Estimates for ideal, clean interfaces

film of hexagonal YCu5(10-10) on cubic TbAs(100) by ML-predicted r2SCAN+rVV10 => work of separation (WoS) 2.01 J m-2
film of tetragonal VNi3(101) on cubic LaCd(110) by ML-predicted r2SCAN+rVV10 => work of separation (WoS) 3.52 J m-2
film of tetragonal Zr9S2(001) on tetragonal Ba2ZrS4(001) by ML-predicted r2SCAN+rVV10 (remark: this method failed a lab check: work of separation) => work of separation (WoS) 1.53 J m-2
film of cubic CoSi2(111) on tetragonal Ta2B(101) by ML-predicted r2SCAN+rVV10 => work of separation (WoS) 4.19 J m-2
film of hexagonal Tm(0001) on hexagonal Cr2AlC(0001) by ML-predicted r2SCAN+rVV10 => work of separation (WoS) 3.85 J m-2
film of cubic Li2S(111) on tetragonal HfGeO4(001) by ML-predicted r2SCAN+rVV10 => work of separation (WoS) 0.58 J m-2
film of cubic LaBi(100) on hexagonal Co(10-11) by ML-predicted r2SCAN+rVV10 => work of separation (WoS) 2.12 J m-2
film of cubic Cs(110) on trigonal HfTe2(0001) by ML-predicted r2SCAN+rVV10 => work of separation (WoS) 0.76 J m-2
film of rhombohedral InF3(10-14) on monoclinic LiTa3O8(110) by ML-predicted r2SCAN+rVV10 => work of separation (WoS) 1.1 J m-2
film of tetragonal TiH2(101) on cubic YSe(100) by ML-predicted r2SCAN+rVV10 => work of separation (WoS) 0.95 J m-2
film of cubic RuAl(100) on monoclinic TiO(201) by ML-predicted r2SCAN+rVV10 => work of separation (WoS) 4.86 J m-2
film of tetragonal NbIr(101) on monoclinic NbSb2(10-1) by ML-predicted r2SCAN+rVV10 => work of separation (WoS) 2.58 J m-2
film of monoclinic ScNbO4(110) on tetragonal InGaSb2(112) [zincblende (110)] by ML-predicted r2SCAN+rVV10 => work of separation (WoS) 0.4 J m-2
Cu3Au(111) bonded to Mg-terminated KMgF3(001) by ML-predicted r2SCAN+rVV10 (remark: this method failed a lab check: a work of adhesion's change between two substrates) => interfacial cleavage energy 0.51 J m-2
film of rhombohedral SrSn2As2(0001) on cubic Ta(110) by ML-predicted r2SCAN+rVV10 => work of separation (WoS) 1.72 J m-2
Fm-3m TaN(100) on P4/mbm Mo3B2(100) by ML-predicted r2SCAN+rVV10 => work of separation (WoS) 4.98 J m-2